Rough figures, taken from calculations and perturbed at random

| Crystal | Symmetry | Case | Method | Remark | Binding energy (attraction positive) for Lu_Hf(-1) + Mg_Hf(+1) → Lu_Hf–Mg_Hf(0) [eV] |
|---|---|---|---|---|---|
| monoclinic HfO2 | P21/c | first-neighbour pair formed by Lu occupying one Hf site and Mg occupying one Hf site | approximate HSE06 | the host may rearrange around Lu_Hf–Mg_Hf(0); the host may rearrange around Mg_Hf(+1) | 0.85 |